{"compound": "CGaMnTi", "space_group": "P-3m1, No. 164", "method": "ML-r²SCAN, quasi-harmonic to first order", "direction-averaged linear expansion coefficient α_L(300 K) computed with the r2SCAN functional [ppm/K]": 9.3}
{"compound": "PYZr", "space_group": "P6_3/mmc, No. 194", "method": "ML-r²SCAN, quasi-harmonic to first order", "direction-averaged linear expansion coefficient α_L(300 K) computed with the r2SCAN functional [ppm/K]": 8.5}
{"compound": "Ag2Se3TeY2", "space_group": "C2, No. 5", "method": "ML-DFT (r2SCAN)", "mean linear CTE at 300 K [ppm/K]": 12.0}
{"compound": "titanium diphosphide (TiP2)", "space_group": "P6/mmm, No. 191", "method": "ML-r²SCAN, quasi-harmonic to first order", "direction-averaged linear expansion coefficient α_L(300 K) computed with the r2SCAN functional [ppm/K]": 9.8}
{"compound": "K4N10O23Ti2", "space_group": "P-42m, No. 111", "method": "ML-r²SCAN, quasi-harmonic to first order", "direction-averaged linear expansion coefficient α_L(300 K) computed with the r2SCAN functional [ppm/K]": 29.6}
{"compound": "Sb2Ti3V3", "space_group": "P-3m1, No. 164", "method": "ML-DFT (r2SCAN)", "mean linear CTE at 300 K [ppm/K]": 10.5}
{"compound": "PTO (PbTiO3)", "space_group": "P4mm, No. 99", "method": "ML-DFT (r2SCAN)", "mean linear CTE at 300 K [ppm/K]": 6.8}
{"compound": "GeSi7Ti4", "space_group": "I2_12_12_1, No. 24", "method": "ML-DFT (r2SCAN)", "mean linear CTE at 300 K [ppm/K]": 9.9}
{"compound": "SrLaGaCo2C", "space_group": "P4mm", "method": "ML-DFT (r2SCAN)", "mean linear CTE at 300 K [ppm/K]": 10.2}
{"compound": "ORhSc3", "space_group": "Cmcm, No. 63", "method": "ML-r²SCAN, quasi-harmonic to first order", "direction-averaged linear expansion coefficient α_L(300 K) computed with the r2SCAN functional [ppm/K]": 11.9}
{"compound": "C4IO4RuTc", "space_group": "P1, No. 1", "method": "ML-r²SCAN, quasi-harmonic to first order", "direction-averaged linear expansion coefficient α_L(300 K) computed with the r2SCAN functional [ppm/K]": 16.0}
{"compound": "Ag3NbSe4", "space_group": "P21", "method": "ML-r²SCAN+rVV10, quasi-harmonic to first order", "direction-averaged linear expansion coefficient α_L(300 K) computed with the r2SCAN functional [ppm/K]": 14.7}
{"compound": "barium zinc fluoride (BaZnF4)", "space_group": "Cmc2_1, No. 36", "method": "ML-r²SCAN, quasi-harmonic to first order", "direction-averaged linear expansion coefficient α_L(300 K) computed with the r2SCAN functional [ppm/K]": 17.0}
{"compound": "AuCu3Pt2", "space_group": "P4/mmm, No. 123", "method": "ML-r²SCAN+rVV10, quasi-harmonic to first order", "direction-averaged linear expansion coefficient α_L(300 K) computed with the r2SCAN functional [ppm/K]": 12.1}
{"compound": "Nb2S4Sr", "space_group": "P422, No. 89", "method": "ML-r²SCAN, quasi-harmonic to first order", "direction-averaged linear expansion coefficient α_L(300 K) computed with the r2SCAN functional [ppm/K]": 8.0}
{"compound": "BaTeS3", "space_group": "Pnma", "method": "ML-r²SCAN+rVV10", "mean linear CTE at 300 K [ppm/K]": 20.5}
{"compound": "Sb3Sc10Te3", "space_group": "P-62m, No. 189", "method": "ML-DFT (r2SCAN)", "mean linear CTE at 300 K [ppm/K]": 13.5}
{"compound": "CaTiIrO6", "space_group": "P-31c", "method": "ML-r²SCAN, quasi-harmonic to first order", "direction-averaged linear expansion coefficient α_L(300 K) computed with the r2SCAN functional [ppm/K]": 7.0}
{"compound": "K4Fe2O5", "space_group": "P21/c", "method": "ML-r²SCAN, quasi-harmonic to first order", "direction-averaged linear expansion coefficient α_L(300 K) computed with the r2SCAN functional [ppm/K]": 18.4}
{"compound": "AlB5Cr4", "space_group": "Cmcm, No. 63", "method": "ML-r²SCAN, quasi-harmonic to first order", "direction-averaged linear expansion coefficient α_L(300 K) computed with the r2SCAN functional [ppm/K]": 6.8}
{"compound": "Co4Zn9", "space_group": "I-43m, No. 217", "method": "ML-r²SCAN, quasi-harmonic to first order", "direction-averaged linear expansion coefficient α_L(300 K) computed with the r2SCAN functional [ppm/K]": 15.9}
{"compound": "InN3NdV", "space_group": "Cmcm, No. 63", "method": "ML-r²SCAN, quasi-harmonic to first order", "direction-averaged linear expansion coefficient α_L(300 K) computed with the r2SCAN functional [ppm/K]": 9.2}
{"compound": "CaRh2B2O", "space_group": "Pm", "method": "ML-DFT (r2SCAN)", "mean linear CTE at 300 K [ppm/K]": 7.4}
{"compound": "CaZnSiH", "space_group": "P4/nmm", "method": "ML-r²SCAN, quasi-harmonic to first order", "direction-averaged linear expansion coefficient α_L(300 K) computed with the r2SCAN functional [ppm/K]": 17.0}